About these data: all values are estimated by a machine-learned model of the named method and are neither calculated nor measured. Some random noise has been added.

The surrogate HSE06 prediction for the binding energy of the complex (positive means attraction) for neutral defects of the Bi_S-Si_S complex in cubic ZnS is 1.7 eV.
Going by surrogate HSE06, the binding energy of the complex (positive means attraction) for neutral pair from neutral constituents for phosphorus substituting for arsenic complexed with nickel substituting for aluminum in aluminum arsenide should be 0.5 eV.
Turning to P on N's site next to interstitial Cu in h-BN (P63/mmc), the surrogate HSE06 E$_b$ (neutral defects, positive if bound) amounts to about 0.87 eV.
Going by surrogate HSE06, the binding energy of the complex (neutral pair from neutral constituents, > 0 is attractive) for a gallium–boron defect pair (Ga(Si)–B(i)) in zinc-blende SiGe (F-43m, an ordered alloy) should be 1.3 eV.
If surrogate HSE06 is used for the Ru-Cu pair (Ru(i)–Cu(i)) in GaP, the resulting binding energy E_b for neutral defects (energy cost of separating the pair) is about 0.54 eV.
Evaluating the segregation energy (negative when the best interface site is more stable than a site inside the semiconductor) for the Co_i defect at the interface that Si(001) forms with Cr3Si (remark: an idealized interface) with surrogate r2SCAN gives -3.22 eV.
The surrogate r2SCAN value of the dopant segregation energy for an interface between Nb3Sn and Si(001) containing a single Bi atom replacing Si (remark: an idealized interface) is about -1.9 eV.
The predicted relaxed separation energy per unit area for an overlayer of Ni(111) on Hf-terminated SrHfO3(101) (orthorhombic perovskite type) with Cl at an areal density of 9.0 nm^-2 at the buried interface (remark: this method failed a lab check: a work of adhesion's change between two substrates), using surrogate r²SCAN+rVV10, is 0.8 J m⁻².
System: Sr-terminated SrHfO3(010) (orthorhombic perovskite type) coated with Ti(0001), with F at a coverage of 1/2 ML at the boundary (remark: this method failed a lab check: a work of adhesion's change between two substrates); functional: surrogate r²SCAN+rVV10; film-substrate work of separation (including relaxation, with the impurity remaining on the surface where it is more stable): 1.3 J m⁻².
If you need the relaxed interfacial work of separation for the Pb(111)/B-terminated ZrB2(0001) (aluminium diboride type) boundary decorated with an amount of F equivalent to 0.86 ML (remark: not checked against measurements), surrogate r2SCAN gives about 0.7 J m⁻².
The surrogate r2SCAN number for the best-site segregation energy (interface minus semiconductor interior) of substitutional Mg on the Ge site placed at the Ru2Si-on-Ge(110) interface (remark: an idealized interface) is -1.1 eV.
System: Ti at an interstitial site next to Ru at an interstitial site (Ti_i–Ru_i) in sinoite (disilicon dinitride oxide); functional: surrogate HSE06; pairing energy for neutral defects (energy released on pairing): 3.0 eV.
Checked the surrogate r2SCAN dopant segregation energy for the Mo interstitial where CoSi meets Ge(001) (remark: an idealized interface) and got -3.2 eV.
